Calculated results with some random noise added

With approximate r2SCAN, we obtain for Br_{i} diffusion in Si3N4 in P63/m, No. 176 (β-phase, 1- charge state) a migration barrier (along [0 0 1]) of 0.44 eV.

Calculations on Zn_{i} diffusion in GeO2 in P42/mnm, No. 136 (rutile, 2+ charge state) with approximate HSE06 yield a migration barrier (along [0 0 1]) of 0.15 eV.

Calculations on Cu migration by the interstitial mechanism in CdTe in F-43m (zinc-blende, charge +1) with approximate HSE06 yield a migration barrier (in all three dimensions) of 0.62 eV.

With approximate r2SCAN, we obtain for Sn_{i} diffusion in InP in F-43m, No. 216 (zinc-blende, 2+ charge state) a migration barrier (in all three dimensions) of 1.08 eV.

With approximate r2SCAN, we obtain for Cr_{i} diffusion in ZnSe in F-43m, No. 216 (zinc-blende, 1+ charge state, unpaired electrons: 5) a migration barrier (in all three dimensions) of 0.97 eV.

With approximate HSE06, we obtain for K_{i} diffusion in Y3Al5O12 in Ia-3d, No. 230 (garnet, 1+ charge state) (remark: 1 of the search's elastic bands or relaxations gave no result, which could hide a lower path) a migration barrier (in all three dimensions) of 1.54 eV.

Calculations on migration of the Mn_{Ti}–V_{Ti} pair in TiN in Fm-3m, No. 225 (rock-salt) with approximate r2SCAN yield a migration barrier (in all three dimensions) of 3.44 eV.

With approximate HSE06, we obtain for migration of the Si_{Hf}–V_{Hf} pair in HfO2 in P21/c, No. 14 (monoclinic, 4- charge state) a migration barrier (along [1 -1 -1]) of 4.4 eV.